Estimates for ideal, clean interfaces

At the ML-estimated r2SCAN+rVV10 level, trigonal Ti$_{3}$O(10$\bar{1}$1) on top of orthorhombic GeAsSe(001) (remark: this method failed a lab check: work of separation) shows an interfacial work of separation of 2.75 J m⁻².
According to ML-estimated r2SCAN+rVV10, tetragonal Mo$_{2}$N(101) on top of tetragonal CuInSe$_{2}$(110) (remark: this method failed a lab check: work of separation) has an interfacial work of separation of 2.65 J m⁻².
According to ML-estimated r2SCAN+rVV10, cubic Laves phase HfMo$_{2}$(111) on top of cubic K$_{2}$SiF$_{6}$(111) (remark: this method failed a lab check: work of separation) has an interfacial work of separation of 0.96 J m⁻².
According to ML-estimated r2SCAN+rVV10, rhombohedral BaSiF$_{6}$(11$\bar{2}$0) on top of rhombohedral RbLuSe$_{2}$(10$\bar{1}$4) has an interfacial work of separation of 0.32 J m⁻².
According to ML-estimated r2SCAN+rVV10, tetragonal Co$_{2}$B(101) on top of tetragonal Pt$_{2}$Si(100) has an interfacial work of separation of 3.82 J m⁻².
At the ML-estimated r2SCAN+rVV10 level, hexagonal WB$_{2}$(0001) on top of tetragonal FePt(101) shows an interfacial work of separation of 4.98 J m⁻².
According to ML-estimated r2SCAN+rVV10, hexagonal CdSe(11$\bar{2}$0) on top of cubic antiperovskite Sr$_{3}$BiN(110) has an interfacial work of separation of 0.88 J m⁻².
At the ML-estimated r2SCAN+rVV10 level, cubic V$_{3}$Ge(111) on top of orthorhombic Pd$_{2}$B(101) shows an interfacial work of separation of 3.78 J m⁻².